We used a machine-learned model to estimate what the named method would give for every value below; these are not calculations or measurements. Some random noise has been added.

Checked the estimated HSE06 binding energy (cost of moving the two defects far apart, all species neutral) for one C atom in place of a host O atom paired with Mn on the Sn sublattice at nearest-neighbour distance in rutile SnO2 and got 1.70 eV.
Turning to rutile GeO2 in which a vacant O site has captured an interstitial Ta atom, the estimated HSE06 defect binding energy (pair and separate parts all uncharged, positive means bound) amounts to 2.5 eV.
Estimated HSE06 puts the neutral-pair binding energy (positive when the pair is more stable than its separate neutral parts) for the first-neighbour pair formed by the vanadium interstitial and interstitial S in SiO2 at about 4.9 eV.
The estimated HSE06 number for the neutral-pair binding energy (positive when the pair is more stable than its separate neutral parts) of Hf on the B sublattice paired with one Ca atom in place of a host B atom at nearest-neighbour distance in BN (F-43m) is 3.6 eV.
The estimated HSE06 data give the pair stabilization energy (energy saved by combining two neutral defects into a neutral complex) for the Sb-on-O substitution in the first coordination shell of an extra Li atom between lattice sites in GeO2 (P3121) as 1.8 eV.
Q: What is the estimated HSE06 complex binding energy (sum of the two neutral formation energies minus that of the neutral pair) for an extra Zn atom between lattice sites with a single Na atom replacing W as its nearest neighbour in WS2 (P63/mmc)? A: 2.4 eV.
For a system consisting of a single Cl atom replacing S and Na occupying one W site on neighbouring sites in WS2 (P63/mmc), the estimated HSE06 association energy (energy released on pairing, with all species neutral) is 2.3 eV.
Estimated HSE06 predicts the neutral-state binding energy for monolayer WSe2 with the Al_W substitutional defect sitting right next to an added Co atom on top of the layer to be 2.6 eV.
Result for rutile TiO2 containing Nb substituting for Ti and the Zn interstitial as nearest neighbours, estimated HSE06 level, binding energy (separated minus paired, all defects neutral): 0.0 eV.
The defect binding energy (pair and separate parts all uncharged, positive means bound) for a complex of Be occupying one Al site and Bi at a site normally held by N at nearest-neighbour separation in AlN (P63mc), according to estimated HSE06, is 2.66 eV.
At the estimated HSE06 level, the pair binding energy (neutral charge states, negative if unbound) for a vacant O site adjacent to interstitial Pt in ZrSiO4 (I41/amd) is 5.3 eV.
The estimated HSE06 number for the neutral-state binding energy of the 1NN complex of Sn on the Si sublattice with an empty N lattice site in Si2N2O (Cmc21) is 3.21 eV.
